Estimated by a model fitted to DFT

surrogate r²SCAN+rVV10 run on Ag(001) on Al-ended Ta2AlC(0001) (211 MAX structure) (remark: this method has passed no lab check, and failed one on pairs that react) finished: work of separation (WoS) = 2.68 J/m2
surrogate r²SCAN+rVV10 run on P6_3/mmc SrAgP (10-12) covered by Fd-3m LiGa (111) (remark: this method failed a lab check: work of separation) finished: work of interfacial separation = 1.06 J/m2